A fitted model's guesses for materials that may not exist (not first-principles results):

Calculations on Sr₂SbGaTe₅ [Cmc2₁, orthorhombic] with ML-r²SCAN+rVV10 yield a minimum lattice thermal conductivity of 0.373 W/(m K). Calculations on Nd₂Mg₃Sb₄S₁₂ [Cccm, orthorhombic] with ML-r²SCAN yield an elastic constant (C11) of 86 GPa.